| compound | space group | functional | predicted electronic band gap [eV] |
|---|---|---|---|
| monoclinic LuBrCl$_{2}$ | C2/m, monoclinic | ML-r²SCAN+rVV10 | 4.80 |
| LiRhSnCl6 | P312 | ML-r²SCAN+U+rVV10 | 1.60 |
| cubic KBi$_{4}$S$_{3}$ | Pm-3m, cubic | ML-PBEsol | 0.00 |
| Mg2Al2O5 | P-3m1 | ML-r²SCAN | 3.86 |